Estimated by a model fitted to DFT

* cubic ScPt(111)/hexagonal CoSn(10$\bar{1}$0) interface: surrogate r2SCAN+rVV10 work of separation (WoS) 3.02 J/m2
* CoAl(110) deposited on MgB-ended MgB$_2$(10$\bar{1}$4): surrogate r2SCAN+rVV10 (remark: this method has passed no lab check, and failed one on pairs that react) interfacial cleavage energy 2.6 J/m2